Estimates for ideal, clean interfaces

crystal; functional; remark; W_sep [J m⁻²]
Sr₂Si(100) covered by Mg(10-10); ML-r2SCAN+rVV10; this method failed a lab check: work of separation; 0.93
MnPd(001) covered by TaN(11-20) (P-62m); ML-r2SCAN+rVV10; -; 3.31